Estimates, from a fitted model

For each compound: ML-estimated fusion temperature [K]; ML-estimated thermal conductivity [W/(m K)]
MgCu: 1020, 195
InCl3: 681, 1.69
K9LiAl3F19: 1105, 1.55
Tl2Sn(KSe3)2: 786, 0.475
Eu5Ni8: 1182, 9.8
C10Na: 1870, 88
Ru8Sb9Y26: 1563, 1.42
AlSeI7: 414, 0.60
Sc5Pd3: 1500, 13.8
Li3LaCl6: 855, 1.13
CeSn: 1753, 5.2
KS2: 628, 1.28
MgSnF6 (space group R-3, rhombohedral): 1177, 6.2
LaErAl4Si2Ni3: 1617, 18.6
BaSnSb: 1258, 6.8
B5Hf2: 3344, 77
Mg3Ge: 1009, 27.3
LaTl2I5: 800, 0.356
Ca2Tl13P3O17: 1015, 0.93
Zr2PbCl9Br: 680, 0.59
InGe: 471, 16.5
ScMg2: 1175, 23.6
Fe5S6: 1278, 4.49
Rb3P: 873, 0.76
YFe4Ge: 1614, 11.1
Fe2Se3: 1050, 3.04
LiTlSe2: 829, 1.42
Ca0.8Sr0.2F2: 1532, 4.26
P4Pd: 1167, 11.6
Sb3Te4 (space group I-43d): 848, 2.23
Au2Cl7Tl: 459, 0.79